Machine-learning estimates, not calculations

crystal, theory, remark, work of separation [J m-2]
P63/mmc Ti2AlN(0001) on P-3m1 ZrS2(0001), estimated r2SCAN+rVV10, this method failed a lab check: work of separation, 2.63
Fm-3m Au(110) on R-3m Ba2PCl(0001), estimated r2SCAN+rVV10, this method failed a lab check: work of separation, 0.65
P-6m2 WC(10-10) on F-43m LiZnP(110), estimated r2SCAN+rVV10, this method failed a lab check: work of separation, 1.48
rhodium(100) deposited on barium molybdate (001), estimated r2SCAN+rVV10, this method failed a lab check: work of separation, 1.03
film of iron(110) on zirconia(100) (polar orthorhombic hafnia structure), estimated r2SCAN+rVV10, this method failed a lab check: a work of adhesion's change between two substrates, 1.85
copper dialuminide (211) deposited on Pd4Se(001), estimated r2SCAN+rVV10, -, 4.22
V3B2(100) deposited on ScRh3(110), estimated r2SCAN+rVV10, -, 5.54
LaNi2(111) deposited on rubidium calcium fluoride (110), estimated r2SCAN+rVV10, this method failed a lab check: work of separation, 0.8
palladium silicide (10-10) deposited on indium(101), estimated r2SCAN+rVV10, -, 2.05
dinickel silicide (101) deposited on thallium iodide (010), estimated r2SCAN+rVV10, this method failed a lab check: work of separation, 0.9
film of gold(111) on vanadium disilicide (11−21) (C40 structure), estimated r2SCAN+rVV10, "this method has passed no lab check, and failed one on pairs that react", 2.61
NbRu(101) deposited on copper scandium oxide (10-10), estimated r2SCAN+rVV10, this method failed a lab check: work of separation, 1.87
KNdTe2(10-14) deposited on potassium iodide (110), estimated r2SCAN+rVV10, -, 0.3
Fm-3m BaS(100) on Pnma TcP3(100), estimated r2SCAN+rVV10, -, 0.51
Cmcm FeAl6(111) on P21/m NbSe3(001), estimated r2SCAN+rVV10, -, 1.08
tetrapalladium sulfide (100) deposited on PdHg(101), estimated r2SCAN+rVV10, -, 2.75
FeNi3(111) deposited on Ba2TiSi2O8(100), estimated r2SCAN+rVV10, this method failed a lab check: work of separation, 1.01
Pm-3n Nb3Au(110) on P3221 SiO2(10-10), estimated r2SCAN+rVV10, this method failed a lab check: work of separation, 3.45
La4Ti3O12(0001) deposited on iridium trifluoride (0001), estimated r2SCAN+rVV10, -, 2.14
erbium oxyselenide (01-11) deposited on tantalum(V) nitride (001), estimated r2SCAN+rVV10, -, 1.34
NdPt2(100) deposited on dirhodium phosphide (100), estimated r2SCAN+rVV10, -, 3.87
tantalum(110) deposited on tellurium trioxide (0001), estimated r2SCAN+rVV10, this method failed a lab check: work of separation, 7.03
magnesium bismuthate (100) deposited on lanthanum lutetium oxide (100), estimated r2SCAN+rVV10, -, 1.95
lutetium(10-11) deposited on nickel arsenide (10-11), estimated r2SCAN+rVV10, -, 3.87